Output of a DFT surrogate for known or invented materials

Within ML-r2SCAN+U, KCdCrCl6 (space group P-31c) is found to have a hole density of states mass of 11 m_e. monoclinic SiSnAu₄Se₆ (space group #9) was studied in ML-r2SCAN+rVV10, where its hole density of states mass equals 1.4 m_e. trigonal SrCa₂GeS₄ (space group #144) was studied in ML-r2SCAN+rVV10, where its hole density of states mass equals 1.9 m_e. Ba6N3Br2Cl (space group P-3m1) was studied in ML-r2SCAN+rVV10, where its hole density of states mass equals 5 m_e. Gd3CoMnS7 (space group P63) was studied in ML-r2SCAN, where its hole density of states mass equals 3.5 m_e. monoclinic CsRb₅ZnFeO₅ (space group #8) was studied in ML-r2SCAN+U, where its hole density of states mass equals 12 m_e. Within ML-r2SCAN, triclinic SrLi₂O₂N₂ (space group #1) is found to have a hole density of states mass of 6 m_e. tetragonal C₇H₅N₃O (space group #109) was studied in ML-r2SCAN+rVV10, where its hole density of states mass equals 9 m_e. monoclinic Rb₂In₂TeS₃ (space group #8) was studied in ML-r2SCAN+rVV10, where its hole density of states mass equals 2.3 m_e. Within ML-r2SCAN+rVV10, AcLaSc3BiO10 (space group C2/m) is found to have a hole density of states mass of 4 m_e. tetragonal InAg₄AsS₅ (space group #82) was studied in ML-r2SCAN, where its hole density of states mass equals 1.8 m_e. Within ML-r2SCAN+rVV10, monoclinic Rb₂CaUSe₄ (space group #10) is found to have a hole density of states mass of 2.6 m_e. orthorhombic RbLuBeS₃ (space group #63) was studied in ML-r2SCAN, where its hole density of states mass equals 1.8 m_e. Within ML-r2SCAN+rVV10, C15H11Br2N3Zn (space group C2/c) is found to have a hole density of states mass of 8 m_e. tetragonal Pb₆CuTi₅O₁₇ (space group #99) was studied in ML-r2SCAN+rVV10, where its hole density of states mass equals 2.9 m_e. orthorhombic B₆H₈BrEr (space group #62) was studied in ML-r2SCAN+rVV10, where its hole density of states mass equals 6 m_e.